## ordered Ba1.5Sr1.5YbCoO6 (space group P-1), temperature: 300 K
ML-DFT (r2SCAN) results
coherences' conductivity κ_C as a percentage of total lattice thermal conductivity: 21.7